These calculated values have been blurred a little, so none is exact

[approximate HSE06] α-quartz SiO2, (As(Si)–Hf(Si)) defect complex: binding energy (positive if they attract) (Fermi level at mid-gap) = 0.36 eV
[approximate HSE06] wurtzite GaN, (S(N)–N(i)) defect complex: binding energy (positive if they attract) (between neutral defects) = 1.36 eV
[approximate HSE06] 4H-SiC, (N(C)–S(C)) defect complex: binding energy (positive if they attract) (between neutral defects) = 0.79 eV